All values below are estimates from a machine-learned model of what the named method would give, not calculations or measurements. Some random noise has been added.

Our ML-estimated r2SCAN estimate of the dopant segregation energy (best interface site relative to the semiconductor interior, negative if the interface is preferred) for one Mn atom in an interstitial position at the buried interface of HfGe2-covered Si(110) (remark: an idealized interface) is -1.7 eV.
For Se on a host lattice site at the plane of contact between PdCu3 and Si(111) (remark: an idealized interface), ML-estimated r2SCAN gives the segregation energy (best interface site versus semiconductor bulk, negative values favour pile-up) as about -1.59 eV.
In the case of the Ti3Rh5 (relaxed from COD 1523696)/Si(110) interface with the Cr_i defect (remark: an idealized interface), the segregation energy (minimum dopant energy over interface sites minus its energy within the semiconductor) from ML-estimated r2SCAN is -1.5 eV.
Estimated segregation energy (energy change on moving the dopant from inside the semiconductor to its most stable interface site) for Ga at a site normally held by Si sitting between the YRh2 (relaxed from COD 1537870) film and the SiGe(001) surface (remark: an idealized interface) (ML-estimated r2SCAN): -0.97 eV.
The predicted best-site segregation energy for the B_i defect at the interface of HfRh3 on Si(110) (remark: an idealized interface), using ML-estimated r2SCAN, is -4.1 eV.
The ML-estimated r2SCAN number for the dopant segregation energy (best interface site relative to the semiconductor interior, negative if the interface is preferred) of S on the Si sublattice where YSi meets SiGe(001) (remark: an idealized interface) is -4.2 eV.
The ML-estimated r2SCAN value of the bulk-to-interface transfer energy (dopant energy at the best interface site minus that in the semiconductor) for the Ti interstitial at the HfNi2Si2/Si(001) interface (remark: an idealized interface) is -2.5 eV.
What does ML-estimated r2SCAN give for the solute segregation energy (energy with the dopant at its preferred interface site less that with it in the semiconductor) of Pt at an interstitial site at the interface of amorphous La2O3 on Si(001) (remark: an idealized interface; a learned potential made the glass)? 0.2 eV.
The predicted interface segregation energy for an extra W atom between lattice sites at the Si(001) face beneath a layer of Ta2B (relaxed from COD 1511330) (remark: an idealized interface), using ML-estimated r2SCAN, is -2.64 eV.
At the ML-estimated r2SCAN level, the solute segregation energy (energy with the dopant at its preferred interface site less that with it in the semiconductor) for Zr at an interstitial site at the junction of VCoSi (relaxed from COD 8102916) and Si(111) (remark: an idealized interface) is about -2.7 eV.
Going by ML-estimated r2SCAN, the segregation energy (final minus initial energy as the dopant leaves the semiconductor interior for the best interface site) for the Ag_i defect at the junction of Fe3Si and Si(111) (remark: an idealized interface) should be -1.6 eV.
Note on the Li interstitial placed at the Ni3Ge-on-Ge(111) interface (remark: an idealized interface): best-site segregation energy (interface minus semiconductor interior) with ML-estimated r2SCAN is -1.1 eV.
Here the interface segregation energy (referenced to the dopant inside the semiconductor, negative if the best interface site attracts it) for the S-on-Si substitution in the interfacial region of amorphous Ga2O3/Si3Ge(001) (remark: an idealized interface; a learned potential made the glass) is given by ML-estimated r2SCAN as about -2.5 eV.
The ML-estimated r2SCAN data give the best-site segregation energy (interface minus semiconductor interior) for the PdSi/Ge(111) interface with the Mg-on-Ge substitution (remark: an idealized interface) as -2.1 eV.
Going by ML-estimated r2SCAN, the energy of segregation (dopant at the optimal interface site minus dopant in the semiconductor) for Bi on a host lattice site at the junction of Li (bcc) and Ge(001) (remark: an idealized interface) should be about -1.5 eV.
